Within ML-r²SCAN, tetragonal SrZn3Ga [I-4m2, #119] is found to have a states at Fermi level of 0.42 per eV per atom.
Within ML-r²SCAN, orthorhombic Ti3Mg2 [Cmc2_1, #36] is found to have a hydrostatic bulk modulus of 68 GPa.
monoclinic Y4Se3S2 [C2/m, #12] was studied in ML-r²SCAN (remark: probably metallic, and in good metals electrons carry most of the heat), where its minimum lattice thermal conductivity equals 0.67 W/(m K).
Within ML-r²SCAN, MoPt2Zn [P4/mmm] is found to have a transverse sound speed of 2.6 km/s.
monoclinic Cd2InSbTe2 [P2, #3] was studied in ML-r2SCAN + spin-orbit coupling, where its conduction spin splitting equals 2 meV.
Within ML-r²SCAN, monoclinic CaHf7Fe2S16 [C2/m, #12] is found to have a reflectance (dip in reflectance) of 21 %.
Sm4Pd2Sn5 [I-4m2] was studied in ML-r²SCAN, where its resistivity times mean free path along best axis equals 20 ×10⁻¹⁶ Ω m².
triclinic Ba10LiSb7BrCl8 [P-1, #2] was studied in ML-r2SCAN+rVV10, where its cohesive energy with spin-orbit coupling equals 4.1 eV/atom.
Within ML-r2SCAN+U, Sr3NiPdO6 [R-3c] (at 300 K) is found to have a frequency below which heat is carried (90%) of 187 cm-1.
Within ML-r²SCAN, orthorhombic Zr7Ti4Cu4WN4 [Cmcm, #63] is found to have an interband ε2 (1 eV) of 36.
monoclinic SrZnB2O5 [C2/c, #15] was studied in ML-r²SCAN, where its strongest infrared line's intensity equals 1824 km/mol.
Within ML-r²SCAN, orthorhombic Hf3Zr2In [Cmmm, #65] is found to have an interband ε2 (1.5 eV) of 29.
Co5Au [Pma2] was studied in ML-r²SCAN, where its Debye temperature equals 359 K.
tetragonal LiTlCa2O4 [I4/mmm, #139] was studied in ML-DD-r2SCANH with spin-orbit coupling, where its excess of the least direct gap over the band gap by DD-r2SCANH equals 0.53 eV.
rhombohedral Mg5TeSe4 [R3m, #160] was studied in ML-r2SCAN+rVV10, where its widest phonon gap equals 46 cm-1.
monoclinic ScTaO4 [C2/c, #15] (at 300 K) was studied in ML-r²SCAN, where its lattice thermal diffusivity equals 2.0 mm²/s.